formula	method	remark	ΔVT [V]
amorphous SiO2/HfO2 stack with an oxide layer whose cations are 50% sodium and 50% tungsten	ML-DFT-r2SCAN	a learned potential made the glass; this method failed a lab check; the HfO2 is largely crystalline	-1.01
SiO2/HfO2 (amorphous, dipole layer: Sr oxide, cation dose: 3.6×10¹⁴/cm²)	ML-DFT-r2SCAN	a learned potential made the glass; this method failed a lab check; the HfO2 is largely crystalline	-1.15
amorphous SiO2/HfO2 stack with an oxide layer whose cations are 75% gallium and 25% rubidium	ML-DFT-r2SCAN	a learned potential made the glass; this method failed a lab check; the HfO2 is largely crystalline	-0.56
amorphous SiO2/HfO2 stack with an oxide layer whose cations are 50% polonium and 50% zirconium	ML-DFT-r2SCAN	a learned potential made the glass; this method failed a lab check; the HfO2 is largely crystalline	-0.68
amorphous SiO2/HfO2 stack with an oxide layer whose cations are 50% lithium and 50% tungsten	ML-DFT-r2SCAN	a learned potential made the glass; this method failed a lab check; the HfO2 is largely crystalline	-0.65
amorphous SiO2/HfO2 stack with an oxide layer whose cations are 50% carbon and 50% titanium	ML-DFT-r2SCAN	a learned potential made the glass; this method failed a lab check; the HfO2 is largely crystalline	-0.27
amorphous SiO2/HfO2 stack with an oxide layer whose cations are 75% tin and 25% germanium	ML-DFT-r2SCAN	a learned potential made the glass; this method failed a lab check; the HfO2 is largely crystalline	-0.04
amorphous SiO2/HfO2 stack with an oxide layer whose cations are 75% polonium and 25% thulium	ML-DFT-r2SCAN	a learned potential made the glass; this method failed a lab check; the HfO2 is largely crystalline	-0.78
amorphous SiO2/HfO2 stack with an oxide layer whose cations are 75% barium and 25% lithium	ML-DFT-r2SCAN	a learned potential made the glass; this method failed a lab check; the HfO2 is largely crystalline	-1.30
a-SiO2/a-HfO2 (oxide layer: 50% Ba + 50% La, 3.6×10¹⁴ cations/cm²)	ML-DFT-r2SCAN	a learned potential made the glass; this method failed a lab check; the HfO2 is largely crystalline	-1.06
amorphous SiO2/HfO2 stack with an oxide layer whose cations are 75% tantalum and 25% lanthanum	ML-DFT-r2SCAN	a learned potential made the glass; this method failed a lab check; the HfO2 is largely crystalline	-0.26
amorphous SiO2/HfO2 stack with an oxide layer whose cations are 75% tungsten and 25% tantalum	ML-DFT-r2SCAN	a learned potential made the glass; this method failed a lab check; the HfO2 is largely crystalline	-0.22
amorphous SiO2/HfO2 stack with an oxide layer whose cations are 50% radium and 50% zirconium	ML-DFT-r2SCAN	a learned potential made the glass; this method failed a lab check; the HfO2 is largely crystalline	-0.74
amorphous SiO2/HfO2 stack with an oxide layer whose cations are 50% beryllium and 50% radium	ML-DFT-r2SCAN	a learned potential made the glass; this method failed a lab check; the HfO2 is largely crystalline	-0.67
a-SiO2/a-HfO2 (oxide layer: 50% Ba + 50% Sc, 10.9×10¹⁴ cations/cm²)	ML-DFT-r2SCAN	a learned potential made the glass; this method failed a lab check; the HfO2 is largely crystalline	-0.87
amorphous SiO2/HfO2 stack with an oxide layer whose cations are 75% polonium and 25% magnesium	ML-DFT-r2SCAN	a learned potential made the glass; this method failed a lab check; the HfO2 is largely crystalline	-0.78